- Sn14H14NiN2O6 (P-1): ML-r2SCAN+rVV10 heat of formation -0.50 eV/atom
- a-Sc0.7Tb0.3O1.5/4H-SiC: ML-r2SCAN with hybrid band edges (remark: a learned potential made the glass; this method failed a lab check; 4f levels left out) electron injection barrier 0.38 eV
- cubic Ba2Mg3Al5Ag5Ge2Pb3 (F-43m): ML-r2SCAN predicted energy band gap 0.00 eV
- monolayer BiOI/Pt(100) interface: ML-r2SCAN+rVV10 unrelaxed interfacial cleavage energy 0.97 J/m2
- orthorhombic ZnAlGe2As4 (Fmm2): ML-r2SCAN bulk elastic modulus 65 GPa
- amorphous gallium-tellurium-selenium (17 at.% Ga, 18 at.% Te and 65 at.% Se): ML-HSE06 (remark: a learned potential made the glass) predicted band gap E_g excluding band-tail states 1.56 eV
- YScCo2Al (Imm2): ML-r2SCAN plasma frequency 2.80 eV
- SiO2 (Pbcn), (221) surface: ML-r2SCAN specific surface energy 1.29 J/m2
- monoclinic ordered AgGaTe1.5S0.5 (C2), neutral sulfur-site vacancy, S-rich limit: ML-r2SCAN energy of formation 2.34 eV
- rhombohedral CaMgGeO4 (R3c): ML-r2SCAN CBM effective mass 0.43 m₀
- tetragonal NbSb2 (niobium antimonide) (I4/mcm): ML-PBEsol + SOC intrinsic resistivity at 300 K 48 micro-ohm cm
- amorphous Ga38Sn34Hf23Al5 oxide: ML-r2SCAN+rVV10 (remark: a learned potential made the glass) modulus of elasticity in tension 133 GPa
- Rb2LiCuSeS (Pmm2): ML-r2SCAN bulk elastic modulus 25.0 GPa
- monoclinic Eu5Cr5In4Bi6O30 (C2/c): ML-HSE06 predicted energy band gap 0.80 eV
- rhombohedral BaFe2Zn intermetallic (R3m): ML-r2SCAN plasma frequency 3.05 eV
- amorphous B35.1W6.7O29.1N29.1: ML-r2SCAN+rVV10 (remark: a learned potential made the glass) density ρ 3.54 g/cm3